Calculated results with some random noise added

Q: What does approximate HSE06 give for the V_O-V_O pair in anatase (TiO2)?
A: The energy released by the reaction v_O(+2) + v_O(+2) → v_O–v_O(+4) is -0.18 eV.

Q: What does approximate HSE06 give for P occupying one Si site paired with B substituting for Ge at nearest-neighbour distance in zinc-blende SiGe (an ordered alloy) (remark: P_Si(+1) can rearrange into a lower defect)?
A: The binding energy (positive if they attract) (between neutral defects) is 1.26 eV.

Q: What does approximate HSE06 give for a C-on-Si antisite defect adjacent to vanadium substituting for Si in 4H-SiC?
A: The binding energy of the complex (energy cost of separating the pair) for C_{Si}× + vanadium_{Si}× -> (C_{Si}–vanadium_{Si})× is 0.43 eV.

Task: estimate the approximate HSE06 result for the N_O substitutional defect immediately neighbouring N at a site normally held by O in monoclinic ZrO2.
Answer: binding energy (positive if they attract) (N_O(+1) + N_O(+1) → N_O–N_O(+2)) 3.66 eV

Q: What does approximate HSE06 give for Si on C's site next to Sn on C's site in C (Fd-3m)?
A: The binding energy (positive if they attract) (between neutral defects) is -2.95 eV.

Task: estimate the approximate HSE06 result for the H interstitial directly beside substitutional Ga on the Mg site in rock-salt MgO.
Answer: neutral complex dissociation energy 2.42 eV

Q: What does approximate HSE06 give for boron on the silicon site paired with phosphorus on the silicon site in Si2N2O (Cmc21)?
A: The binding energy (positive if they attract) (between neutral defects) is 5.49 eV.

Task: estimate the approximate HSE06 result for the Cl_Te-V_Zn complex in zinc-blende ZnTe.
Answer: binding energy associated with Cl_Te(+1) + v_Zn(-1) → Cl_Te–v_Zn(0) 0.72 eV

Task: estimate the approximate HSE06 result for the 1NN complex of Zr on the In sublattice with the W_In substitutional defect in bixbyite In2O3.
Answer: binding energy associated with W_In(+3) + Zr_In(+1) → W_In–Zr_In(+4) -0.98 eV

Q: What does approximate HSE06 give for the 1NN complex of Ca at a site normally held by Al with a single Ca atom replacing Al in wurtzite AlN (P63mc)?
A: The binding energy with pair and constituents neutral is 0.11 eV.

Q: What does approximate HSE06 give for S at a Ge site beside In on the Ge site in germanium?
A: The binding energy (positive if they attract) (In_Ge(-1) + S_Ge(+1) → In_Ge–S_Ge(0)) is 0.72 eV.

Task: estimate the approximate HSE06 result for the As vacancy paired with C at a site normally held by As at nearest-neighbour distance in zinc-blende GaAs (F-43m) (remark: v_As can rearrange into a lower defect).
Answer: E_B (neutral) 1.29 eV